amorphous Al–Mg–Zr–Si–O–N (18.6 at.% Al, 11.7 at.% Mg, 6.9 at.% Zr, 6 at.% Si, 39.8 at.% O and 17.1 at.% N) by ML-r2SCAN (remark: a learned potential made the glass) -> low-frequency dielectric constant 11.6
Sr2CuGe2O7 (space group P-421m) by ML-r²SCAN+U -> E_form -2.28 eV/atom
CaF₆Th (space group #65) by ML-r²SCAN+rVV10 -> effective mass of holes 2.98 m_0
As₄HgIn₄S (space group #160), neutral sulfur monovacancy (VS), S-rich by ML-r²SCAN+rVV10 -> energy of formation 2.09 eV